Learned estimates of DFT results for materials that may not exist (not calculations):

ML-r²SCAN+rVV10 shifted to the HSE06 gap gives rhombohedral Tl2Sn(BO3)2 (R-3m) an ordinary-ray index of refraction at a wavelength of 589 nm of 2.10.
ML-r²SCAN+rVV10 shifted to the HSE06 gap predicts that hexagonal caesium oxide (Cs2O) (P63/mmc) has an ordinary-ray index of refraction at a wavelength of 589 nm of 2.08.
ML-r²SCAN shifted to the HSE06 gap gives Ba6PtTi5O18 (P3m1) an ordinary-ray index of refraction at a wavelength of 589 nm of 2.30.
ML-r²SCAN shifted to the HSE06 gap gives tetragonal CaMnAl2SeIF4 (P4/nmm) an ordinary-ray index of refraction at a wavelength of 589 nm of 2.31.
ML-r²SCAN shifted to the HSE06 gap gives hexagonal Cu2GeHClO3 (P63/mmc) an ordinary-ray index of refraction at a wavelength of 589 nm of 1.91.
ML-r²SCAN shifted to the HSE06 gap predicts that tetragonal Si2Ga3Te6O16F5 (P4/mbm) has an ordinary-ray index of refraction at a wavelength of 589 nm of 1.93.
ML-r²SCAN+U shifted to the HSE06 gap gives tetragonal Rb2ZnCoF6 (rubidium zinc cobalt fluoride) (P4122) an ordinary-ray index of refraction at a wavelength of 589 nm of 1.53.
ML-r²SCAN+U shifted to the HSE06 gap predicts that tetragonal MnFeGeO4 (P4122) has an ordinary-ray index of refraction at a wavelength of 589 nm of 2.09.
ML-r²SCAN+U shifted to the HSE06 gap predicts that trigonal GdFeSO6 (P-31c) has an ordinary-ray index of refraction at a wavelength of 589 nm of 2.04.
ML-r²SCAN+rVV10 shifted to the HSE06 gap predicts that tetragonal K2CaCdP2 (potassium calcium cadmium phosphide) (P-4m2) has an ordinary-ray index of refraction at a wavelength of 589 nm of 2.97.
ML-r²SCAN+rVV10 shifted to the HSE06 gap predicts that hexagonal sodium antimonide (Na3Sb) (P63/mmc) has an ordinary-ray index of refraction at a wavelength of 589 nm of 3.32.
ML-r²SCAN+rVV10 shifted to the HSE06 gap gives tetragonal Rb4NaBr5 (rubidium sodium bromide) (I4) an ordinary-ray index of refraction at a wavelength of 589 nm of 1.64.